Machine-learning estimates for materials that may not exist (not simulated directly):

Re(10-10)–WSi2N4 monolayer interface | ML-r²SCAN+rVV10 | unrelaxed work of separation 0.52 J/m²